Neural-network predictions for possibly hypothetical materials (not simulated directly).

Calculations on the W2C (110) surface (I4/mcm) with ML-r2SCAN yield a surface formation energy of 3.2 J/m^2. Calculations on the (210) surface of CdZn7Se8 (F-43m) with ML-r2SCAN+rVV10 yield a surface formation energy of 0.7 J/m^2. Calculations on the Hf4CsGe3 (001) surface (P4/mmm) with ML-r2SCAN+rVV10 yield a surface formation energy of 0.2 J/m^2. With ML-r2SCAN, we obtain for the TaOs2Si (110) surface (Fm-3m) a surface formation energy of 1.3 J/m^2. Calculations on the Cr4GaAuSe8 (111) surface (F-43m) with ML-r2SCAN yield a surface formation energy of 0.6 J/m^2. With ML-r2SCAN+rVV10, we obtain for the ZrBi6O12 (10-11) surface (R-3) a surface formation energy of 0.5 J/m^2. With ML-r2SCAN, we obtain for the Mg2BiNO6 (011) surface (Pnma) a surface formation energy of 0.6 J/m^2. With ML-r2SCAN, we obtain for the (101) surface of Pr2Al4NiOs2 (P2/m) a surface formation energy of 1.5 J/m^2. Calculations on the AlZr3C (110) surface (Pm-3m) with ML-PBEsol yield a surface formation energy of 2.2 J/m^2. With ML-r2SCAN+rVV10, we obtain for the Pb4Se3 (332) surface (I-43d) a surface formation energy of 0.4 J/m^2. Calculations on the (101) surface of MgFe5Rh6 (Immm) with ML-r2SCAN yield a surface formation energy of 2.3 J/m^2. With ML-PBEsol, we obtain for the Ca2Si2Bi4Rh5 (010) surface (Fmmm) a surface formation energy of 0.6 J/m^2.